1. ordered ZnSe0.25S0.75 [P-43m], absolute temperature 300 K: ML-r2SCAN isotopically pure lattice thermal conductivity 22.3 W/(m K)
2. KAgHC4NO6 [P-1]: ML-r2SCAN mean lattice thermal conductivity with one isotope of each element at 300 K by the Boltzmann equation in r2SCAN 0.89 W/(m K)
3. Li3Sm2AsS6 [Fdd2], absolute temperature 300 K: ML-r2SCAN isotopically pure lattice thermal conductivity 0.99 W/(m K)
4. ZnCdSe2 [Pna21], at 300 K: ML-r2SCAN isotopically pure lattice thermal conductivity 5.2 W/(m K)
5. Ga3SbTe3 [Pmm2], temperature: 300: ML-r2SCAN+rVV10 mean lattice thermal conductivity with one isotope of each element at 300 K by the Boltzmann equation in r2SCAN 5.2 W/(m K)
6. Ba5P8 [C2/m], absolute temperature 300 K: ML-r2SCAN+rVV10 isotopically pure lattice thermal conductivity 1.24 W/(m K)
7. CsLaMgTe3 [Pmna], temperature: 300: ML-r2SCAN+rVV10 mean lattice thermal conductivity with one isotope of each element at 300 K by the Boltzmann equation in r2SCAN 0.72 W/(m K)
8. ScCo2AsO5F5 [P-1], at 300 K: ML-r2SCAN isotopically pure lattice thermal conductivity 3.6 W/(m K)
9. K2Hf3O6(O2) [P2_1/m]: ML-r2SCAN mean lattice thermal conductivity with one isotope of each element at 300 K by the Boltzmann equation in r2SCAN 3.7 W/(m K)
10. SrScCuAs2Se5 [P2_1/m], temperature: 300: ML-r2SCAN mean lattice thermal conductivity with one isotope of each element at 300 K by the Boltzmann equation in r2SCAN 0.91 W/(m K)
11. In4IrPt3F24 [C2/m], absolute temperature 300 K: ML-r2SCAN isotopically pure lattice thermal conductivity 2.57 W/(m K)
12. RaBiO2Cl [Cmcm], at 300 K: ML-r2SCAN isotopically pure lattice thermal conductivity 3.05 W/(m K)
13. Sr24Ta8O43 [P1], absolute temperature 300 K: ML-r2SCAN+U isotopically pure lattice thermal conductivity 1.63 W/(m K)
14. CrSi3(PO4)6 [R3]: ML-r2SCAN mean lattice thermal conductivity with one isotope of each element at 300 K by the Boltzmann equation in r2SCAN 3.03 W/(m K)
15. Cs2ZnSnTe4 [C2/c], temperature: 300: ML-r2SCAN mean lattice thermal conductivity with one isotope of each element at 300 K by the Boltzmann equation in r2SCAN 0.269 W/(m K)
16. La2(SeO4)3 (lanthanum selenate) [C2/c]: ML-r2SCAN mean lattice thermal conductivity with one isotope of each element at 300 K by the Boltzmann equation in r2SCAN 1.18 W/(m K)
17. KNaEuSbO5 [P4/nmm], absolute temperature 300 K: ML-r2SCAN isotopically pure lattice thermal conductivity 2.99 W/(m K)
18. C6H2O2N2Cl2 [P-1], absolute temperature 300 K: ML-r2SCAN+rVV10 isotopically pure lattice thermal conductivity 1.98 W/(m K)
19. HfZrSnO6 [P21/c], at 300 K: ML-r2SCAN isotopically pure lattice thermal conductivity 8.1 W/(m K)
20. Sc7In24AlS48 [R3]: ML-r2SCAN mean lattice thermal conductivity with one isotope of each element at 300 K by the Boltzmann equation in r2SCAN 1.63 W/(m K)
21. Ga2InSbO8 [Cmmm], absolute temperature 300 K: ML-r2SCAN+U isotopically pure lattice thermal conductivity 14.2 W/(m K)
22. Sn2OF2 [P4_2/nmc], absolute temperature 300 K: ML-r2SCAN isotopically pure lattice thermal conductivity 1.67 W/(m K)
23. Cs3Gd2TaO6 [I41md]: ML-r2SCAN+rVV10 mean lattice thermal conductivity with one isotope of each element at 300 K by the Boltzmann equation in r2SCAN 2.87 W/(m K)
24. Gd2W2O9 [I4_122], absolute temperature 300 K: ML-r2SCAN isotopically pure lattice thermal conductivity 3.05 W/(m K)
25. Ra2Cu2PuS5 [P321], absolute temperature 300 K: ML-r2SCAN isotopically pure lattice thermal conductivity 1.94 W/(m K)
26. FrCsMgZnCl6 [P2_1/c], absolute temperature 300 K: ML-r2SCAN+U+rVV10 isotopically pure lattice thermal conductivity 0.46 W/(m K)
27. Rb3TlS3 [C2/m], temperature: 300: ML-r2SCAN+rVV10 mean lattice thermal conductivity with one isotope of each element at 300 K by the Boltzmann equation in r2SCAN 0.46 W/(m K)
28. Cu8P6PbSe11 [P-1], absolute temperature 300 K: ML-r2SCAN+rVV10 isotopically pure lattice thermal conductivity 0.55 W/(m K)
29. ZnSr2S3 [Cmc2_1]: ML-r2SCAN mean lattice thermal conductivity with one isotope of each element at 300 K by the Boltzmann equation in r2SCAN 2.64 W/(m K)
30. NaAg6Pd5F23 [C2], absolute temperature 300 K: ML-r2SCAN isotopically pure lattice thermal conductivity 0.76 W/(m K)
31. CuV2Te2O10 [P-1], at 300 K: ML-r2SCAN isotopically pure lattice thermal conductivity 3.7 W/(m K)
32. WTiRh2Sb2 [R3m], absolute temperature 300 K: ML-r2SCAN isotopically pure lattice thermal conductivity 16.0 W/(m K)